| Compound | Functional | Remark | Tensile modulus [GPa] |
|---|---|---|---|
| amorphous La7Te70S23 | ML-r2SCAN+rVV10 | a learned potential made the glass | 20 |
| amorphous Ge30In26Sn22Zn22 oxide | ML-r2SCAN+rVV10 | a learned potential made the glass | 98 |
| amorphous Sc45Ta25Cu22Mg8 oxide | ML-r2SCAN+rVV10 | a learned potential made the glass | 116 |
| amorphous Se71Ge15Al14 oxide | ML-r2SCAN+rVV10 | a learned potential made the glass | 42 |
| amorphous Ti-Zr-Ta-P (15 at.% Zr, 14 at.% Ta and 10 at.% P, balance Ti) | ML-DFT (r2SCAN) | a learned potential made the glass; the modulus is about 15% above a fully relaxed glass's | 106 |
| a-Si0.89B0.11O1.94 | ML-r2SCAN+rVV10 | a learned potential made the glass | 59 |
| amorphous silicon boron calcium oxynitride (Si0.62B0.27Ca0.11O0.914N0.56) | ML-r2SCAN+rVV10 | a learned potential made the glass | 99 |
| amorphous Zn60In24Si12Te4 oxide | ML-r2SCAN+rVV10 | a learned potential made the glass | 91 |
| Pd0.41Ti0.3B0.21P0.08 amorphous alloy | ML-DFT (r2SCAN) | a learned potential made the glass; the modulus is about 15% above a fully relaxed glass's | 128 |
| amorphous H36W25Mo10Al29 at 2.054 g/cm³ | ML-r2SCAN+rVV10 | a learned potential made the glass | 145 |
| a-Sn0.75Ge0.14Ga0.11O1.94 | ML-r2SCAN+rVV10 | a learned potential made the glass | 120 |
| a-Al0.7O0.12H0.09N0.09 (2.371 g/cc) | ML-r2SCAN+rVV10 | a learned potential made the glass | 121 |